Estimated by a model fitted to DFT

ML-predicted HSE06 predicts that the Cd_Ga-N_i pair in wurtzite GaN has a binding energy (Fermi level at the conduction band's bottom) of -0.42 eV.
surrogate HSE06 predicts that Hf on Al's site next to Li on Al's site in α-Al2O3 has an energy lowering upon pairing, Hf_Al(+1) + Li_Al(-2) → Hf_Al–Li_Al(-1) of 1.34 eV.
ML-estimated HSE06 gives Cu occupying one Hf site next to Si at a site normally held by O in HfO2 (Pca21) a binding energy of the neutral pair of 6.91 eV.
ML-predicted HSE06 gives the Ti_Ga-Li_i complex in β-Ga2O3 a fixed-charge binding energy for Ti_Ga(+1) + Li_i(+1) → Ti_Ga–Li_i(+2) of -0.38 eV.
estimated HSE06 predicts that Be at a C site next to Y on the C site in 4H-SiC (remark: shallow levels aren't counted) has a +2/+1 level below the conduction band minimum of 2.62 eV.
ML-estimated HSE06 predicts that a vacancy on the Si site beside a Pd_Si substitution in diamond cubic Si has a binding energy (positive if they attract) (between neutral defects) of 2.36 eV.